According to ML-RPBE, a (0001) slab of Nb2InC (niobium indium carbide) in P-3m1 has a RPBE adsorption energy of O of 0.29 eV.

According to an ML model of the study of a defect (r2SCAN, against HSE06's band edges), Au_Ba in Ba2GaNbO6 in Fm-3m (remark: further charges may be stable) has a defect formation energy at mid-gap under the most favorable growth conditions of 2.98 eV.

At the ML-r2SCAN+rVV10 level, a (0001) slab of CaGa2S4 (calcium gallium sulfide) in R-3m shows a specific surface energy of 0.12 J m-2.

According to ML-r2SCAN+rVV10 with HSE06 band edges, a Ti5Si4 (001) [P41212] contact on CuScO2 (11-20) [P63/mmc], coincidence cell 2 (remark: this method failed a lab check) has an n-type Schottky barrier height of 1.48 eV.

At the ML-r2SCAN+rVV10 level, Hf3In8Sn14Bi12 in Cmcm shows a plasma energy ħω_p of 2.79 eV.

At the ML-DFT-r2SCAN level, an Y6InS4(110) slab in Cmcm shows an E_ads(F) from r2SCAN of -3.46 eV.

At the ML-HSE06, on the structure from r2SCAN level, La2Ti3O3N4 in I-42d shows a high-frequency dielectric constant (HSE06) of 7.50.

At the ML-DFT-r2SCAN level, ThZr2Si4Ge2 in P6/mmm shows a plasma energy ħω_p of 4.40 eV.